These calculated values have been blurred a little, so none is exact

At the approximate HSE06 level, the Ga_{Sn}-Y_{Sn} associate in alpha-SnO shows a binding energy of the complex (neutral pair from neutral constituents, positive means attraction) of 0.48 eV.
According to approximate HSE06, the Mg_{B}-Mg_{B} associate in c-BN has a binding energy of the complex ((Mg_{B}-Mg_{B})^{0} from Mg_{B}^{0} + Mg_{B}^{0}, positive means attraction) of 0.46 eV.
According to approximate HSE06, Pd on Si's site next to interstitial H in diamond cubic Si (Fd-3m) has a binding energy of the complex ((Pd_{Si}-H_{i})^{1-} from Pd_{Si}^{0} + H_{i}^{1-}, positive means attraction) of 1.39 eV.
At the approximate HSE06 level, Li on Zn's site next to a vacancy of Zn in InGaZnO4 (P2/m) (an ordered alloy) (remark: the host may rearrange around Li_Zn–v_Zn(0)) shows a binding energy of the complex (EF at midgap, positive means attraction) of -0.41 eV.
According to approximate HSE06, the Al_{Zn}-N_{Se} associate in cubic ZnSe has a binding energy of the complex ((Al_{Zn}-N_{Se})^{0} from Al_{Zn}^{1+} + N_{Se}^{1-}, positive means attraction) of 0.81 eV.
At the approximate HSE06 level, the Zn_{Cu}-Zn_{Cu} associate in cuprite Cu2O shows a binding energy of the complex ((Zn_{Cu}-Zn_{Cu})^{1+} from Zn_{Cu}^{0} + Zn_{Cu}^{1+}, positive means attraction) of 0.26 eV.
At the approximate HSE06 level, Y on Al's site next to Zn on Al's site in alpha-Al2O3 (R-3c) shows a binding energy of the complex ((Y_{Al}-Zn_{Al})^{1+} from Y_{Al}^{0} + Zn_{Al}^{1+}, positive means attraction) of 0.55 eV.
According to approximate HSE06, Si on Ge's site next to a vacancy of Ge in diamond-cubic Ge (Fd-3m) has a binding energy of the complex ((Si_{Ge}-v_{Ge})^{3-} from Si_{Ge}^{0} + v_{Ge}^{3-}, positive means attraction) of 0.18 eV.